Predictions of a model fitted to DFT for materials that may not exist (not calculations):

According to ML-r²SCAN, crystalline Mo3WN4 in contact with a-HfSiO4 (remark: a learned potential made the glass) has an unrelaxed W_sep of 1.3 J/m². According to ML-r2SCAN+rVV10 with HSE06 band edges, TiO2-terminated BaTiO3 (001) (cubic perovskite structure) with a CuAu (101) overlayer has a Schottky barrier to the conduction band of 0.1 eV. At the ML-r²SCAN level, the (110) surface of Ag3AlSe3 [P21/c] shows a valence band maximum below the vacuum level of 5.7 eV. At the ML-r²SCAN level, Bi3Hf in contact with a-HfO2 (remark: a learned potential made the glass) shows an unrelaxed W_sep of 1.0 J/m².